Predictions of a model fitted to DFT for possibly hypothetical materials:

GST124(0001) with a potassium magnesium fluoride (100) overlayer, lattice match 2 by ML-r2SCAN+rVV10 → closest atomic contact across the interface 3.21 Å
iron diarsenide (101) with a Nb₅N₆(0001) overlayer by ML-r2SCAN+rVV10 → closest atomic contact across the interface 2.45 Å
indium phosphide (110) with an ε-GaSe(0001) overlayer by ML-r2SCAN+rVV10 → closest atomic contact across the interface 3.49 Å
arsenic telluride (001) with a hafnium nitride (100) overlayer by ML-r2SCAN+rVV10 → closest atomic contact across the interface 2.70 Å
indium oxide (110) with a zinc tungstate (110) overlayer by ML-r2SCAN+rVV10 → closest atomic contact across the interface 1.93 Å
Ca₃Ti₂O₇(100) with a silica(110) [I4̄2d] overlayer by ML-r2SCAN+rVV10 → closest atomic contact across the interface 1.61 Å
zirconium trialuminide (001) with a silver aluminate (101̄0) overlayer by ML-r2SCAN+rVV10 → closest atomic contact across the interface 1.89 Å
P43212 SiO2(100) on P63/mmc MoTe2(0001) by ML-r2SCAN+rVV10 → closest atomic contact across the interface 2.48 Å
Fm-3m NaCl(100) on Ibam SiSe2(110) by ML-r2SCAN+rVV10 → closest atomic contact across the interface 3.18 Å
bismuth sulfide (100) with a praseodymium hexaboride (111) overlayer by ML-r2SCAN+rVV10 → closest atomic contact across the interface 2.10 Å
Ga₂AsP(100) [zincblende (110)] with an yttrium scandate (001) overlayer by ML-r2SCAN+rVV10 → closest atomic contact across the interface 1.92 Å
P21/c Mg3P2O8(011) on P63/mmc Ti3Al(0001) by ML-r2SCAN+rVV10 → closest atomic contact across the interface 2.03 Å
tin(110) with a VTc(110) overlayer by ML-r2SCAN+rVV10 → closest atomic contact across the interface 2.68 Å
cuprous oxide (110) with a vanadium diboride (101̄2) overlayer, lattice match 2 by ML-r2SCAN+rVV10 → closest atomic contact across the interface 1.84 Å
Fm-3m NaCl(100) on I-42d AgGaS2(110), fit 2 by ML-r2SCAN+rVV10 → closest atomic contact across the interface 2.43 Å
orthorhombic BiAlO₃(110) with a tin monoxide (001) overlayer by ML-r2SCAN+rVV10 → closest atomic contact across the interface 2.75 Å